Formula, Theory, Remark, Result
"interface of β-Al1.25Ga0.75O3 with β-Al0.75Ga1.25O3, (−201) orientation, at the in-plane lattice constant of β-Ga2O3", an ML model of a dielectric-dependent hybrid + SOC, this method failed a lab check, conduction-band edge of β-Al0.75Ga1.25O3 above that of β-Al1.25Ga0.75O3 -0.45 eV
"interface of Ba0.5Sr0.5HfO3 with Ba0.5Pb0.5HfO3, (001) orientation, at the in-plane lattice constant of LaInO3", an ML model of a dielectric-dependent hybrid + SOC, this method failed a lab check, conduction-band edge of Ba0.5Pb0.5HfO3 above that of Ba0.5Sr0.5HfO3 -0.81 eV
"interface of β-Al0.75Ga1.25O3 with β-Al1.5In0.25Ga0.25O3, (−201) orientation, at the in-plane lattice constant of β-Al1.5Ga0.5O3", an ML model of a dielectric-dependent hybrid + SOC, this method failed a lab check, conduction-band edge of β-Al1.5In0.25Ga0.25O3 above that of β-Al0.75Ga1.25O3 0.36 eV
"interface of LaGaO3 with Sr0.5Pb0.5TiO3, (001) orientation, at the in-plane lattice constant of K0.5Ag0.5TaO3", an ML model of a dielectric-dependent hybrid + SOC, this method failed a lab check, conduction-band edge of Sr0.5Pb0.5TiO3 above that of LaGaO3 -1.97 eV
β-Al0.75Ga1.25O3/β-Al0.5In0.25Ga1.25O3 on β-Al1.25In0.5Ga0.25O3(001), an ML model of a dielectric-dependent hybrid + SOC, this method failed a lab check, conduction-band edge of β-Al0.5In0.25Ga1.25O3 above that of β-Al0.75Ga1.25O3 -0.42 eV
"interface of LaAlO3 with NaSbO3, (001) orientation, at the in-plane lattice constant of LaAlO3", an ML model of a dielectric-dependent hybrid + SOC, this method failed a lab check, conduction-band edge of NaSbO3 above that of LaAlO3 -2.50 eV
"interface of β-Al0.5Ga1.5O3 with β-Al1.5In0.5O3, (−201) orientation, at the in-plane lattice constant of β-Al1.25Ga0.75O3", an ML model of a dielectric-dependent hybrid + SOC, this method failed a lab check, conduction-band edge of β-Al1.5In0.5O3 above that of β-Al0.5Ga1.5O3 0.53 eV
"interface of YScO3 with LaGa0.5In0.5O3, (001) orientation, at the in-plane lattice constant of KTa0.5Sb0.5O3", an ML model of a dielectric-dependent hybrid + SOC, this method failed a lab check, conduction-band edge of LaGa0.5In0.5O3 above that of YScO3 -1.34 eV
"interface of YInO3 with KNbO3, (001) orientation, at the in-plane lattice constant of NaNbO3", an ML model of a dielectric-dependent hybrid + SOC, this method failed a lab check, conduction-band edge of KNbO3 above that of YInO3 -2.25 eV
β-Al0.5In0.25Ga1.25O3/β-Al1.5Ga0.5O3 on β-Al0.25In0.25Ga1.5O3(010), an ML model of a dielectric-dependent hybrid + SOC, this method failed a lab check, conduction-band edge of β-Al1.5Ga0.5O3 above that of β-Al0.5In0.25Ga1.25O3 1.18 eV
β-Al0.25Ga1.75O3/β-Al0.5In0.5GaO3 on β-Ga2O3(−201), an ML model of a dielectric-dependent hybrid + SOC, this method failed a lab check, conduction-band edge of β-Al0.5In0.5GaO3 above that of β-Al0.25Ga1.75O3 -0.07 eV
"interface of β-Al1.5Ga0.5O3 with β-Al1.5In0.5O3, (−201) orientation, at the in-plane lattice constant of β-Ga2O3", an ML model of a dielectric-dependent hybrid + SOC, this method failed a lab check, conduction-band edge of β-Al1.5In0.5O3 above that of β-Al1.5Ga0.5O3 -0.21 eV
"interface of β-Al0.5In0.25Ga1.25O3 with β-Al0.5Ga1.5O3, (010) orientation, at the in-plane lattice constant of β-AlIn0.5Ga0.5O3", an ML model of a dielectric-dependent hybrid + SOC, this method failed a lab check, conduction-band edge of β-Al0.5Ga1.5O3 above that of β-Al0.5In0.25Ga1.25O3 0.21 eV
"interface of KTa0.5Nb0.5O3 with BaTiO3, (001) orientation, at the in-plane lattice constant of Sr0.5Pb0.5Zr0.5Ti0.5O3", an ML model of a dielectric-dependent hybrid + SOC, this method failed a lab check, conduction-band edge of BaTiO3 above that of KTa0.5Nb0.5O3 0.14 eV
β-Al0.25In0.5Ga1.25O3/β-Al0.75Ga1.25O3 on β-Al0.75Ga1.25O3(001), an ML model of a dielectric-dependent hybrid + SOC, this method failed a lab check, conduction-band edge of β-Al0.75Ga1.25O3 above that of β-Al0.25In0.5Ga1.25O3 0.95 eV
"interface of β-Al0.5In0.25Ga1.25O3 with β-Al1.25Ga0.75O3, (−201) orientation, at the in-plane lattice constant of β-Ga2O3", an ML model of a dielectric-dependent hybrid + SOC, this method failed a lab check, conduction-band edge of β-Al1.25Ga0.75O3 above that of β-Al0.5In0.25Ga1.25O3 0.74 eV
"interface of β-Al0.75In0.5Ga0.75O3 with β-Al0.75Ga1.25O3, (010) orientation, at the in-plane lattice constant of β-In0.25Ga1.75O3", an ML model of a dielectric-dependent hybrid + SOC, this method failed a lab check, conduction-band edge of β-Al0.75Ga1.25O3 above that of β-Al0.75In0.5Ga0.75O3 0.69 eV
"interface of Ba0.5Pb0.5Hf0.5Sn0.5O3 with SrZr0.75Hf0.25O3, (001) orientation, at the in-plane lattice constant of PbSnO3", an ML model of a dielectric-dependent hybrid + SOC, this method failed a lab check, conduction-band edge of SrZr0.75Hf0.25O3 above that of Ba0.5Pb0.5Hf0.5Sn0.5O3 0.83 eV
"interface of BaHf0.25Ti0.75O3 with KTaO3, (001) orientation, at the in-plane lattice constant of SrHfO3", an ML model of a dielectric-dependent hybrid + SOC, this method failed a lab check, conduction-band edge of KTaO3 above that of BaHf0.25Ti0.75O3 0.17 eV
KTa0.5Sb0.5O3/Sr0.5Pb0.5Sn0.75Ge0.25O3 on LSAT(001), an ML model of a dielectric-dependent hybrid + SOC, this method failed a lab check, conduction-band edge of Sr0.5Pb0.5Sn0.75Ge0.25O3 above that of KTa0.5Sb0.5O3 -1.42 eV
"interface of BaTi0.5Ge0.5O3 with AgNbO3, (001) orientation, at the in-plane lattice constant of KNbO3", an ML model of a dielectric-dependent hybrid + SOC, this method failed a lab check, conduction-band edge of AgNbO3 above that of BaTi0.5Ge0.5O3 -1.37 eV
β-Al0.5In0.5GaO3/β-Al1.25Ga0.75O3 on β-AlGaO3(−201), an ML model of a dielectric-dependent hybrid + SOC, this method failed a lab check, conduction-band edge of β-Al1.25Ga0.75O3 above that of β-Al0.5In0.5GaO3 1.11 eV
"interface of β-Al0.25In0.25Ga1.5O3 with β-Al0.5In0.5GaO3, (−201) orientation, at the in-plane lattice constant of β-Al0.75In0.5Ga0.75O3", an ML model of a dielectric-dependent hybrid + SOC, this method failed a lab check, conduction-band edge of β-Al0.5In0.5GaO3 above that of β-Al0.25In0.25Ga1.5O3 0.08 eV
"interface of BiIn0.75Lu0.25O3 with BaTiO3, (001) orientation, at the in-plane lattice constant of SrTiO3", an ML model of a dielectric-dependent hybrid + SOC, this method failed a lab check, conduction-band edge of BaTiO3 above that of BiIn0.75Lu0.25O3 -1.22 eV
PbZrO3/BaZr0.5Sn0.5O3 on Ba0.5Pb0.5TiO3(001), an ML model of a dielectric-dependent hybrid + SOC, this method failed a lab check, conduction-band edge of BaZr0.5Sn0.5O3 above that of PbZrO3 2.16 eV
"interface of β-Al0.25Ga1.75O3 with β-Al0.5In0.5GaO3, (010) orientation, at the in-plane lattice constant of β-In0.25Ga1.75O3", an ML model of a dielectric-dependent hybrid + SOC, this method failed a lab check, conduction-band edge of β-Al0.5In0.5GaO3 above that of β-Al0.25Ga1.75O3 -0.25 eV
"interface of K0.5Na0.5NbO3 with Sr0.5Ca0.5HfO3, (001) orientation, at the in-plane lattice constant of PbSnO3", an ML model of a dielectric-dependent hybrid + SOC, this method failed a lab check, conduction-band edge of Sr0.5Ca0.5HfO3 above that of K0.5Na0.5NbO3 2.98 eV
"interface of β-Al1.25In0.25Ga0.5O3 with β-Al0.5Ga1.5O3, (010) orientation, at the in-plane lattice constant of β-In0.25Ga1.75O3", an ML model of a dielectric-dependent hybrid + SOC, this method failed a lab check, conduction-band edge of β-Al0.5Ga1.5O3 above that of β-Al1.25In0.25Ga0.5O3 -0.29 eV
"interface of β-Al0.5In0.25Ga1.25O3 with β-Al1.25In0.25Ga0.5O3, (001) orientation, at the in-plane lattice constant of β-Ga2O3", an ML model of a dielectric-dependent hybrid + SOC, this method failed a lab check, conduction-band edge of β-Al1.25In0.25Ga0.5O3 above that of β-Al0.5In0.25Ga1.25O3 0.47 eV
"interface of KTaO3 with BiAlO3, (001) orientation, at the in-plane lattice constant of Na0.5Ag0.5TaO3", an ML model of a dielectric-dependent hybrid + SOC, this method failed a lab check, conduction-band edge of BiAlO3 above that of KTaO3 -0.31 eV
"interface of CaSnO3 with NaTaO3, (001) orientation, at the in-plane lattice constant of SrHf0.25Ti0.75O3", an ML model of a dielectric-dependent hybrid + SOC, this method failed a lab check, conduction-band edge of NaTaO3 above that of CaSnO3 -0.19 eV
Ca0.5Pb0.5TiO3/LaYO3 on PbTiO3(001), an ML model of a dielectric-dependent hybrid + SOC, this method failed a lab check, conduction-band edge of LaYO3 above that of Ca0.5Pb0.5TiO3 3.29 eV